Output of a DFT surrogate for materials that may not exist (not calculations)

| compound | symmetry | case | method | remark | result |
|---|---|---|---|---|---|
| hexagonal BaO4Sn3 | P-62c | N(i) center | an ML model of the study of a defect (r²SCAN, against HSE06's band edges) | further charges may be stable | E_f(defect) at EF = (EV + EC)/2 for the most favorable chemical potentials 3.32 eV |
| BiNbO4 | P-1 | Bi vacancy, in the growth that favours it most | ML-r²SCAN with HSE06 band edges | further charges may be stable | defect formation energy with EF halfway between the VBM and CBM 1.17 eV |
| InSbSeS2 | P3m1 | Sb vacancy, in the growth that favours it most | ML-r²SCAN+rVV10 with HSE06 band edges | further charges may be stable | defect formation energy with EF halfway between the VBM and CBM 0.74 eV |
| Zn3Ta2O8 | P42/nmc | interstitial H, in the growth that favours it most | ML-r²SCAN with HSE06 band edges | further charges may be stable | defect formation energy with EF halfway between the VBM and CBM 0.17 eV |
| orthorhombic Ga2GeO5 | Cmcm | C(O) center, in the growth that favours it most | ML-r²SCAN with HSE06 band edges | further charges may be stable | defect formation energy with EF halfway between the VBM and CBM 3.64 eV |
| orthorhombic GeO4Ti | Cmmm | H(i) center, in the growth that favours it most | ML-r²SCAN with HSE06 band edges | further charges may be stable | defect formation energy with EF halfway between the VBM and CBM -0.26 eV |
| hexagonal C3Ga5N | P63/mmc | H(i) center, in the growth that favours it most | ML-r²SCAN with HSE06 band edges | further charges may be stable | defect formation energy with EF halfway between the VBM and CBM 0.83 eV |
| monoclinic HfO6SnSr2 | P21/c | Zr(i) center | an ML model of the study of a defect (r²SCAN, against HSE06's band edges) | further charges may be stable | E_f(defect) at EF = (EV + EC)/2 for the most favorable chemical potentials 4.32 eV |
| tetragonal P2S6Zr | P42/m | F(S) center, in the growth that favours it most | ML-r²SCAN with HSE06 band edges | further charges may be stable | defect formation energy with EF halfway between the VBM and CBM 1.14 eV |
| SrZn2(AsO4)2 | P21/c | Zn vacancy, in the growth that favours it most | ML-r²SCAN with HSE06 band edges | further charges may be stable | defect formation energy with EF halfway between the VBM and CBM 3.12 eV |
| rhombohedral Mg3S6W | R-3 | v(Mg) center, in the growth that favours it most | ML-r²SCAN with HSE06 band edges | further charges may be stable | defect formation energy with EF halfway between the VBM and CBM 1.42 eV |
| rhombohedral AsN3Th3 | R-3 | Si(N) center | an ML model of the study of a defect (r²SCAN+rVV10, against HSE06's band edges) | further charges may be stable | E_f(defect) at EF = (EV + EC)/2 for the most favorable chemical potentials 3.14 eV |
| orthorhombic AuCuS | Pnma | Au(Cu) center, in the growth that favours it most | ML-r²SCAN with HSE06 band edges | further charges may be stable | defect formation energy with EF halfway between the VBM and CBM 0.48 eV |
| rhombohedral Ba6Nb4O18Sn | R-3m | K(Ba) center, in the growth that favours it most | ML-r²SCAN with HSE06 band edges | further charges may be stable | defect formation energy with EF halfway between the VBM and CBM -0.08 eV |
| PtS | P42/m | F on S's site, in the growth that favours it most | ML-r²SCAN with HSE06 band edges | further charges may be stable | defect formation energy with EF halfway between the VBM and CBM 0.99 eV |
| tetragonal LaOPZn | P4/nmm | As(P) center, in the growth that favours it most | ML-r²SCAN with HSE06 band edges | further charges may be stable | defect formation energy with EF halfway between the VBM and CBM 0.10 eV |
| Ba2ScTaO6 | Fm-3m | La on Ba's site, in the growth that favours it most | ML-r²SCAN with HSE06 band edges | further charges may be stable | defect formation energy with EF halfway between the VBM and CBM -1.42 eV |
| cubic AsGa4P3 | P-43m | P(i) center, in the growth that favours it most | ML-r²SCAN+rVV10 with HSE06 band edges | further charges may be stable | defect formation energy with EF halfway between the VBM and CBM 3.66 eV |
| rhombohedral BaO2Sr | R-3m | Ga(i) center | an ML model of the study of a defect (r²SCAN, against HSE06's band edges, with one trapped carrier's self-interaction removed) | further charges may be stable | E_f(defect) at EF = (EV + EC)/2 for the most favorable chemical potentials 0.20 eV |
| orthorhombic yttrium sesquioxide | Pnma | Cl(O) center, in the growth that favours it most | ML-r²SCAN with HSE06 band edges | further charges may be stable | defect formation energy with EF halfway between the VBM and CBM 0.37 eV |
| tetragonal barium tritelluride | P-421m | F(Te) center, in the growth that favours it most | ML-r²SCAN+rVV10 with HSE06 band edges | further charges may be stable | defect formation energy with EF halfway between the VBM and CBM 1.47 eV |
| monoclinic AgBaLaSe3 | P21/m | F(Se) center, in the growth that favours it most | ML-r²SCAN+rVV10 with HSE06 band edges | further charges may be stable | defect formation energy with EF halfway between the VBM and CBM 1.54 eV |
| monoclinic B2Ba2CaO6 | C2/m | Sc(Ca) center, in the growth that favours it most | ML-r²SCAN with HSE06 band edges | further charges may be stable | defect formation energy with EF halfway between the VBM and CBM -0.92 eV |
| BePt4S5 | I-4m2 | N on S's site | an ML model of the study of a defect (r²SCAN, against HSE06's band edges) | further charges may be stable | E_f(defect) at EF = (EV + EC)/2 for the most favorable chemical potentials 2.81 eV |
| TiGeRuO6 | P42nm | Dy on Ru's site, in the growth that favours it most | ML-r²SCAN with HSE06 band edges | further charges may be stable | defect formation energy with EF halfway between the VBM and CBM 2.90 eV |
| NaSrP | Pnma | Sr vacancy, in the growth that favours it most | ML-r²SCAN with HSE06 band edges | further charges may be stable | defect formation energy with EF halfway between the VBM and CBM 1.71 eV |
| orthorhombic La6O22SbTaTi4 | Pmc21 | Rh(Ti) center | an ML model of the study of a defect (r²SCAN, against HSE06's band edges) | further charges may be stable | E_f(defect) at EF = (EV + EC)/2 for the most favorable chemical potentials 0.22 eV |
| hexagonal Mg2O8Te3 | P63mc | v(Te) center, in the growth that favours it most | ML-r²SCAN with HSE06 band edges | further charges may be stable | defect formation energy with EF halfway between the VBM and CBM 3.72 eV |
| monoclinic SbSe2 | C2/m | N(Se) center, in the growth that favours it most | ML-r²SCAN+rVV10 with HSE06 band edges | further charges may be stable | defect formation energy with EF halfway between the VBM and CBM 2.91 eV |
| orthorhombic Au2BaP4 | Fddd | O(P) center, in the growth that favours it most | ML-r²SCAN with HSE06 band edges | further charges may be stable | defect formation energy with EF halfway between the VBM and CBM 2.67 eV |
| triclinic Ge5Si11 | P1 | Rh(Ge) center, in the growth that favours it most | ML-r²SCAN with HSE06 band edges | further charges may be stable | defect formation energy with EF halfway between the VBM and CBM 2.47 eV |
| Cd2ZnS3 | Imm2 | N on S's site | an ML model of the study of a defect (r²SCAN, against HSE06's band edges, with one trapped carrier's self-interaction removed) | further charges may be stable | E_f(defect) at EF = (EV + EC)/2 for the most favorable chemical potentials 2.67 eV |